Estimates from a network trained on simulations for known or invented materials.

When a LaPd5/4H-SiC (000-1) stack is calculated with ML-r2SCAN meta-GGA, the energy per unit interface area is 0.6 J m⁻². We ran ML-r2SCAN+rVV10 on amorphous 62.3HfO2-19.8Al2O3-18TiO2 (mol%) (remark: a learned potential made the glass) and found that its energy of formation from the elements is -3.5 eV/atom. We ran ML-r2SCAN meta-GGA on the (010) surface of Rb3Zn2Te4 (Pnnm) and found that its surface formation energy is 0.2 J m⁻². We ran ML-HSE06 hybrid DFT on BeB2O4 (R-3, No. 148) and found that its heat of formation is -2.6 eV/atom. When In0.125Al0.8125Ga0.0625Sb/Al0.9375Ga0.0625As0.25Sb0.75, pseudomorphic on InP(001) is calculated with ML-HSE06 + SOC (remark: this method failed a lab check), the conduction band lineup (second layer measured from the first layer) is 0.0 eV. When a film of F-43m InAs (111)A on P-3m1 Tm2O2S (01-11) is calculated with ML-r2SCAN+rVV10 with HSE06 band edges (remark: 4f levels left out), the valence band lineup (film measured from the substrate) is 2.1 eV. We ran ML-r2SCAN+rVV10 on Be2SiTe4 (I-42m, No. 121) (temperature: 300) and found that its average LTC at 300 K excluding isotope scattering, from r2SCAN Boltzmann transport calculations is 13 W/m-K. When P-3m1 ZrTe2 (0001) on a P6/mmm LaZn5 (11-21) substrate is calculated with ML-r2SCAN+rVV10 (remark: this method failed a lab check), the ideal work of separation is 0.9 J m⁻².